Properties predicted by machine learning for possibly hypothetical materials (not simulated directly)

ML-r2SCAN meta-GGA predicts that the (010) face of CuGaSeTe in No. 9 has a VBM depth below vacuum of 5.06 eV.
ML-r2SCAN meta-GGA predicts that the (02-21) surface of TlY(BSe3)2 in R-3 has a VBM depth below vacuum of 5.75 eV.
ML-r2SCAN+D4 predicts that the (110) surface of SO2 in P212121 has a VBM depth below vacuum of 7.84 eV.
ML-r2SCAN meta-GGA gives the (101) surface of Mn4Cr2Si4PdO18 in Cc a VBM depth below vacuum of 6.00 eV.
ML-r2SCAN meta-GGA predicts that the (112) face of K₂BaZnCl₂F₅ in No. 1 has a VBM depth below vacuum of 6.76 eV.
ML-r2SCAN+U+rVV10 gives the (111) face of Na₄Fe₃AlO₈ (sodium iron aluminum oxide) in No. 2 a VBM depth below vacuum of 4.27 eV.
ML-r2SCAN+rVV10 gives the (20-1) surface of AlPI6 in C2/m a VBM depth below vacuum of 6.17 eV.
ML-r2SCAN+rVV10 predicts that the (11-20) face of TlRu(PO₄)₂ in No. 148 has a VBM depth below vacuum of 7.42 eV.
ML-r2SCAN meta-GGA predicts that the (130) face of Se₂TcO₆ in No. 58 has a VBM depth below vacuum of 6.20 eV.
ML-r2SCAN+rVV10 predicts that the (001) face of YSeBr in No. 59 has a VBM depth below vacuum of 6.74 eV.
ML-r2SCAN meta-GGA predicts that the (100) face of MgB₅₀C₂ in No. 111 has a VBM depth below vacuum of 4.79 eV.
ML-r2SCAN meta-GGA gives the (100) face of ZnSiN₂ (zinc silicon nitride) in No. 92 a VBM depth below vacuum of 5.56 eV.